Surrogate-model predictions

ML-predicted HSE06 run on zinc-blende CdTe in F-43m, Mn atom at an interstitial site paired with an extra, interstitial Ni atom (remark: shallow levels aren't counted) finished: ε(+3/+2) above the valence band maximum = 0.07 eV
ML-predicted HSE06 run on HfSiO4 in I41/amd, nearest-neighbour pair of Na at an interstitial site and Ti at a site normally held by Hf (remark: shallow levels aren't counted) finished: (-1/-3) level measured from the valence band maximum = 7.15 eV